triclinic LiNa2PaS4 (P1)
functional: ML-HSE
formation enthalpy: -1.57 eV per atom

monoclinic Hg8Pb21Se32Sr3 (Pc)
functional: ML-r2SCAN+rVV10
formation enthalpy: -0.68 eV per atom

orthorhombic Au2P3PdSb3 (Cmce)
functional: ML-r2SCAN+rVV10
formation enthalpy: -0.09 eV per atom

BaLaO2Cl (P4mm)
functional: ML-r²SCAN
formation enthalpy: -3.26 eV per atom

YGa3N4 (Cm)
functional: ML-r2SCAN+rVV10
formation enthalpy: -0.82 eV per atom

cubic Fr2H6SbTl (Fm-3m)
functional: ML-r2SCAN+rVV10
formation enthalpy: -0.14 eV per atom

orthorhombic BaGa4O15Ti4 (Cmc2_1)
functional: ML-HSE
formation enthalpy: -2.69 eV per atom

cubic AgCo4CuS8 (F-43m)
functional: ML-r²SCAN
formation enthalpy: -0.45 eV per atom

orthorhombic GaP3Zn3 (Pmn2_1)
functional: ML-r2SCAN+rVV10
formation enthalpy: -0.30 eV per atom

monoclinic GeSnW2 (C2/m)
functional: ML-r²SCAN
formation enthalpy: 0.20 eV per atom

orthorhombic Gd3H2N3OSi (Cmc2_1)
functional: ML-r²SCAN
formation enthalpy: -1.72 eV per atom

hexagonal CoLa3P4 (P6_3/mmc)
functional: ML-GGA-PBEsol
formation enthalpy: -1.22 eV per atom

orthorhombic Br2SZn2 (Pnma)
functional: ML-r2SCAN+rVV10
formation enthalpy: -0.92 eV per atom

tetragonal AgMg3Pt2 (I4/mmm)
functional: ML-r²SCAN
formation enthalpy: -0.66 eV per atom

triclinic CoGa2IrMg7PtZn (P1)
functional: ML-r²SCAN
formation enthalpy: -0.33 eV per atom

rhombohedral Fe6TiVY2 (R3)
functional: ML-r²SCAN
formation enthalpy: 0.00 eV per atom